formula; symmetry; case; method; remark; result
amorphous aluminum yttrium titanium oxide (Y/(Al+Y+Ti) = 0.16, Ti/(Al+Y+Ti) = 0.04); -; -; ML-DFT (r2SCAN); a learned potential made the glass; estimated electronic gap counting tail states 3.51 eV
ZnIn₂SnAs₄; #121; tin on the indium site (Sn_In); ML-r2SCAN+rVV10 with HSE06 band edges; further charges may be stable; ε(+/0) − E_v 0.53 eV
ZnGa₄As₄S; #160; oxygen on the arsenic site (O_As); ML-hybrid DFT (HSE06); further charges may be stable; ε(+/0) − E_v 1.20 eV
Hf₃Sb/a-Al₂O₃ gate stack; -; -; ML-DFT (r2SCAN); "a learned potential made the glass; this method failed a lab check"; effective work function 3.73 eV
C₉H₂₁P; #20; -; ML-DFT (r2SCAN); -; hole effective mass m_p* 7.9 m0
CaAs₂O₆; #15; -; ML-r2SCANh; -; ε_inf 2.77
a-Ga–Si–S (31 at.% Ga, 28 at.% Si and 41 at.% S); -; -; ML-r2SCAN+rVV10; a learned potential made the glass; modulus of elasticity 60 GPa
Co(0001) on GaPO4(01−12) (berlinite structure); -; -; ML-r2SCAN+rVV10; this method failed a lab check; work of interfacial separation per unit area 1.21 J/m²
(101̄1) NaMn(CN)₃ surface; #148; from the bulk band edges; ML-DFT (r2SCAN); -; E_vac − E_VBM 4.88 eV
amorphous Si85Mg15 oxynitride with 81% N; -; -; ML-DFT (r2SCAN); a learned potential made the glass; static dielectric constant 8.6
K2InCl3; Pmmn; -; ML-r2SCAN+rVV10; -; average electron effective mass 0.80 m0
Ba₂Li₂ClF₇; #11; -; ML-r2SCAN+U; without LO-TO splitting; highest phonon wavenumber at q = 0 (without LO–TO splitting) 534 1/cm